Values estimated by a neural network for known or invented materials

ML-r2SCAN+U predicts that TlCoCl3 (thallium cobalt trichloride) in P63/mmc (remark: without LO-TO splitting) has an ω_max(Γ) of 283 cm^-1.

ML-DFT (r2SCAN) gives ScO2 (scandium dioxide) in C2/m (remark: without LO-TO splitting) an ω_max(Γ) of 926 cm^-1.

ML-DFT (r2SCAN) gives Ba2RhH2 in I4/mmm (remark: without LO-TO splitting) an ω_max(Γ) of 1128 cm^-1.

ML-DFT (r2SCAN) gives AuTiTe2 in P63/mmc (remark: without LO-TO splitting) an ω_max(Γ) of 244 cm^-1.

ML-DFT (r2SCAN) gives Fe2Al3Te2 in P2/m (remark: without LO-TO splitting) an ω_max(Γ) of 417 cm^-1.

ML-DFT (r2SCAN) gives Al3TiCN3 in Pm (remark: without LO-TO splitting) an ω_max(Γ) of 821 cm^-1.

ML-r2SCAN+U gives BiGdHgTiO6 in P-1 (remark: without LO-TO splitting) an ω_max(Γ) of 731 cm^-1.

ML-DFT (r2SCAN) gives TiGaSnN4 in R-3m (remark: without LO-TO splitting) an ω_max(Γ) of 720 cm^-1.

ML-HSEsol gives CdGeP4 in P41 (remark: without LO-TO splitting) an ω_max(Γ) of 473 cm^-1.

ML-DFT (r2SCAN) predicts that Tm2O2(O2) in Cm (remark: without LO-TO splitting) has an ω_max(Γ) of 885 cm^-1.

ML-r2SCAN+rVV10 gives In2Te2Se in Cc (remark: without LO-TO splitting) an ω_max(Γ) of 216 cm^-1.

ML-r2SCAN+rVV10 predicts that Cs2RuO3 in P-62c (remark: without LO-TO splitting) has an ω_max(Γ) of 798 cm^-1.

ML-r2SCAN+U gives Ba3Ni2O6 in R-3c (remark: without LO-TO splitting) an ω_max(Γ) of 574 cm^-1.

ML-PBE0 gives Zn4TeP8O27 in Pnnm (remark: without LO-TO splitting) an ω_max(Γ) of 1346 cm^-1.

ML-r2SCAN+U predicts that KBaCl3 in C2/c (remark: without LO-TO splitting) has an ω_max(Γ) of 209 cm^-1.

ML-DFT (r2SCAN) predicts that MgTa6O16 in Pm (remark: without LO-TO splitting) has an ω_max(Γ) of 961 cm^-1.

ML-DFT (r2SCAN) gives NbO(AsO4) in P4/n (remark: without LO-TO splitting) an ω_max(Γ) of 989 cm^-1.

ML-DFT (r2SCAN) predicts that Sr2Np2N5 in Pna21 (remark: without LO-TO splitting) has an ω_max(Γ) of 739 cm^-1.

ML-DFT (r2SCAN) gives In6OsO12 in Pc (remark: without LO-TO splitting) an ω_max(Γ) of 761 cm^-1.

ML-r2SCAN+rVV10 gives Sr4GeSe5 in I4 (remark: without LO-TO splitting) an ω_max(Γ) of 175 cm^-1.

ML-DFT (r2SCAN) predicts that Ba4AsNbO8 in Cmmm (remark: without LO-TO splitting) has an ω_max(Γ) of 762 cm^-1.

ML-DFT (r2SCAN) gives SrCa3Mg6Mo3O20 in R3 (remark: without LO-TO splitting) an ω_max(Γ) of 839 cm^-1.

ML-DFT (r2SCAN) predicts that KSi in I41/acd (remark: without LO-TO splitting) has an ω_max(Γ) of 471 cm^-1.

ML-DFT (r2SCAN) gives Cs2WO4 (cesium tungstate) in C2/c (remark: without LO-TO splitting) an ω_max(Γ) of 924 cm^-1.

ML-r2SCAN+rVV10 predicts that Cs2Rb2SnBr6 in Pmm2 (remark: without LO-TO splitting) has an ω_max(Γ) of 145 cm^-1.

ML-r2SCAN+U gives Mn2Zn2BiB3O10 in P21/c (remark: without LO-TO splitting) an ω_max(Γ) of 1331 cm^-1.

ML-r2SCAN+U predicts that ZnInMoO4 in Imma (remark: without LO-TO splitting) has an ω_max(Γ) of 625 cm^-1.

ML-r2SCAN+rVV10 gives CsTh2As3 in P-6m2 (remark: without LO-TO splitting) an ω_max(Γ) of 187 cm^-1.

ML-r2SCAN+rVV10 predicts that CaLaAsS in P1 (remark: without LO-TO splitting) has an ω_max(Γ) of 244 cm^-1.

ML-r2SCANh gives Bi8TaSb7O32 in P-1 (remark: without LO-TO splitting) an ω_max(Γ) of 837 cm^-1.

ML-DFT (r2SCAN) gives Na2SrMnBr6 in R-3 (remark: without LO-TO splitting) an ω_max(Γ) of 201 cm^-1.

ML-DFT (r2SCAN) gives KCuCdTe2 in Pnma (remark: without LO-TO splitting) an ω_max(Γ) of 179 cm^-1.